{"compound": "Cd3(CO3)2", "space_group": "Pnnm", "system": "temperature: 300 K", "method": "ML-r2SCAN", "phonon thermal conductivity of the isotopically pure crystal [W m-1 K-1]": 2.0}
{"compound": "NaBaAgSnSe4", "space_group": "I-4", "system": "temperature: 300 K", "method": "ML-r2SCAN+rVV10", "phonon thermal conductivity of the isotopically pure crystal [W m-1 K-1]": 0.5}
{"compound": "LiSn2(SbO4)3", "space_group": "R-3", "system": "temperature: 300", "method": "ML-r2SCAN", "average lattice thermal conductivity κ_L at 300 K without isotope scattering (Boltzmann transport equation, r2SCAN) [W m-1 K-1]": 9}
{"compound": "PbMg11Te12", "space_group": "P3m1", "system": "temperature: 300", "method": "ML-r2SCAN", "average lattice thermal conductivity κ_L at 300 K without isotope scattering (Boltzmann transport equation, r2SCAN) [W m-1 K-1]": 4}
{"compound": "Cu2MgZrS4", "space_group": "I-4", "system": "at 300 K", "method": "ML-r2SCAN", "phonon thermal conductivity of the isotopically pure crystal [W m-1 K-1]": 2.4}
{"compound": "TlY3O6", "space_group": "R-3", "method": "ML-r2SCAN", "average lattice thermal conductivity κ_L at 300 K without isotope scattering (Boltzmann transport equation, r2SCAN) [W m-1 K-1]": 7}
{"compound": "Ge3Si5", "space_group": "C2/m", "system": "temperature: 300", "method": "ML-r2SCAN", "average lattice thermal conductivity κ_L at 300 K without isotope scattering (Boltzmann transport equation, r2SCAN) [W m-1 K-1]": 47}
{"compound": "Bi3Fe5O12 (BIG)", "space_group": "Ia-3d", "system": "temperature: 300 K", "method": "ML-r2SCAN", "phonon thermal conductivity of the isotopically pure crystal [W m-1 K-1]": 1.4}
{"compound": "AgZn2SbS4", "space_group": "P3121", "system": "temperature: 300", "method": "ML-r2SCAN", "average lattice thermal conductivity κ_L at 300 K without isotope scattering (Boltzmann transport equation, r2SCAN) [W m-1 K-1]": 0.9}
{"compound": "Rb2Sn2SbP", "space_group": "P3m1", "method": "ML-r2SCAN+rVV10", "average lattice thermal conductivity κ_L at 300 K without isotope scattering (Boltzmann transport equation, r2SCAN) [W m-1 K-1]": 2.2}
{"compound": "Sr2SeCl2", "space_group": "R-3m", "method": "ML-r2SCAN+rVV10", "average lattice thermal conductivity κ_L at 300 K without isotope scattering (Boltzmann transport equation, r2SCAN) [W m-1 K-1]": 3}
{"compound": "ScAlSiO5", "space_group": "Imm2", "system": "temperature: 300 K", "method": "ML-r2SCAN", "phonon thermal conductivity of the isotopically pure crystal [W m-1 K-1]": 16}